Estimated by a model fitted to DFT

We ran estimated r²SCAN+rVV10 on monoclinic LuTaO4(010)/scheelite-type CaZnF4(112) and found that its interfacial work of separation is 1.28 J/m2. We ran estimated r²SCAN+rVV10 on α-Al(110)/cubic Ge(111) (remark: this method failed a lab check: work of separation) and found that its interfacial work of separation is 1.72 J/m2. We ran estimated r²SCAN+rVV10 on Ta-ended aluminium diboride-structured TaB2(0001) with an Al3Sc(111) overlayer (remark: this method has passed no lab check, and failed one on pairs that react) and found that its interfacial work of separation is 3.98 J/m2. When Ru-ended caesium chloride-structured RuSi(111) with a Ni(111) overlayer is calculated with estimated r²SCAN+rVV10 (remark: this method has passed no lab check, and failed one on pairs that react), the interfacial work of separation is 3.71 J/m2.